ML estimates:

Within ML-r²SCAN, CoRu$_2$OsGeSi$_3$ (space group P2$_1$, No. 4) is found to have a volumetric mass density of 10 g/cm3. Within ML-r²SCAN, CsCN (space group R3m, No. 160) is found to have a predicted derivative of the band gap with respect to ln V of 2.4 eV. Within ML-r2SCAN+U and HSE06, Zn$_2$Pt$_3$O$_8$ (space group C2/m, No. 12) is found to have a frequency of the strongest IR mode of 541 cm^-1. Within ML-r²SCAN, Y$_8$Si$_5$Sb (space group I$\bar{4}$, No. 82) is found to have an interband contribution to ε$_2$ at 3 eV of 11. Within ML-r²SCAN, Mg$_{12}$Rh$_3$Ru$_5$ (space group R3, No. 146) is found to have a magnitude of the spin polarisation P at the Fermi energy of 6 %. C$_{26}$H$_{10}$F$_2$O$_4$Se$_2$ (space group Cm, No. 8) was studied in ML-r2SCAN+SOC, where its E$_g$ (r2SCAN+SOC) equals 1.9 eV. ZrO$_2$-Al$_2$O$_3$-SiO$_2$ glass (molar ratio 67.1:26.6:6.3) was studied in ML-r2SCAN+rVV10 (remark: a learned potential made the glass), where its average cation CN equals 5.6. Within ML-r²SCAN, GaSn6Pd6Rh (space group Pmmn) is found to have a reflectance at 633 nm of 62 %. Rh$_4$SiIn (space group R$\bar{3}$m, No. 166) was studied in ML-r²SCAN, where its resistivity–mean free path product along the worst axis equals 12 ×10⁻¹⁶ Ω m². Pu$_2$O$_2$Br$_5$ (space group Cmmm, No. 65) was studied in ML-r2SCAN+U, where its mean atomic volume equals 30 A^3/atom. CsAl$_7$O$_2$N$_6$ (space group I$\bar{4}$m2, No. 119) (calculated at 300 K) was studied in ML-r²SCAN, where its κ$_L$ at 100 nm grain size equals 20 W m-1 K-1. Within ML-r²SCAN, Zr$_2$P$_2$TeSe (space group Imm2, No. 44) is found to have a reflectance at 633 nm of 42 %. NiIn14TcO24 (space group P-1) was studied in ML-r²SCAN, where its cohesive energy per atom equals 4.6 eV/atom. Within ML-r²SCAN, W$_3$Ir$_3$Y$_2$ (space group Pmm2, No. 25) is found to have an rms band velocity at the Fermi level of 3.4 ×10⁵ m/s. Within ML-r2SCAN+SOC, TaSbO4 (space group P-1) is found to have a conduction-band spin splitting of 0 meV. Within ML-r2SCAN+rVV10, Ta2Ni4Bi3Se (space group P1) is found to have a reflectance at 550 nm of 51 %.